ML-r²SCAN predicts that amorphous (Al2O3)0.46(SiO2)0.35(TiO2)0.19 (remark: a learned potential made the glass) has a formation energy of -3.08 eV/atom. ML-r²SCAN gives amorphous S96Ta4 oxide (remark: a learned potential made the glass) a formation energy of -1.97 eV/atom.